The following values are all machine-learning estimates of the named functional's results, rather than calculations or measurements. Some random noise has been added.

System: a pair of adjacent defects in HfSiO4 comprising the Cl-on-O substitution and a single Se atom replacing O; functional: estimated HSE06; association energy (energy released on pairing, with all species neutral): -0.1 eV.
We consider the 1NN complex of the Cd_Zn substitutional defect with an extra S atom between lattice sites in crystalline InGaZnO4, with Ga and Zn ordered in rows, for which the estimated HSE06 neutral-state binding energy is 0.5 eV.
For interstitial Hf at the junction of Pt and Si(001) (remark: an idealized interface), the dopant segregation energy (positive if the dopant prefers the semiconductor interior to every interface site) at the estimated r2SCAN level of theory is about -4.5 eV.
If estimated r2SCAN is used for an interface holding S at a coverage of 0.40 ML between Ag(111) and anti-rutile-type Ti2N(101) (remark: not checked against measurements), the resulting interfacial work of separation is 0.8 J/m².
Entry for the interface between Cd(0001) and CoSi(110) (FeSi structure) containing 0.27 ML of Zr (remark: this method has passed no lab check, and failed one on pairs that react): estimated r2SCAN+rVV10 relaxed adhesion energy (work per area to split the interface, minimized over which surface keeps the impurity) = about 1.8 J/m².
In the estimated r2SCAN description of the Au(111)/FeSi-type RhSi(001) boundary decorated with S at 3.7 atoms per nm² (remark: not checked against measurements), the relaxed separation energy per unit area is 0.5 J/m².
